Machine-learning estimates, not calculations

Task: estimate the estimated r2SCAN+rVV10 result for P42/mnm V8N(100) on P63/mmc MnBi(10-10).
Answer: work of separation 2.9 J m-2

Q: What does estimated r2SCAN+rVV10 give for P4/mmm TaRu(101) on P4/nmm LaSF(001) (remark: this method failed a lab check: work of separation)?
A: The work of separation is 1.8 J m-2.

Task: estimate the estimated r2SCAN+rVV10 result for Fd-3m ScNi2(100) on Fm-3m Co(100).
Answer: work of separation 4.4 J m-2

Task: estimate the estimated r2SCAN+rVV10 result for Ta3B2 (111) [P4/mbm] on top of Y2Si2O7 (010) [C2/m] (remark: this method failed a lab check: work of separation).
Answer: work of separation 1.6 J m-2